Estimates for ideal, clean interfaces

At the ML-r2SCAN+rVV10 level, Fm-3m CeO2(111) on Pnma Sr3SiO(100) shows an interfacial work of separation of 1.29 J/m^2. According to ML-r2SCAN+rVV10, cubic InSb(110)/cubic PbTiO3(100) has an interfacial work of separation of 0.45 J/m^2. At the ML-r2SCAN+rVV10 level, Fm-3m Ir(111) on Fm-3m Pb(111) shows an interfacial work of separation of 2.88 J/m^2. At the ML-r2SCAN+rVV10 level, rock-salt InTe(110)/tetragonal Mo5Si3(110) shows an interfacial work of separation of 2.24 J/m^2.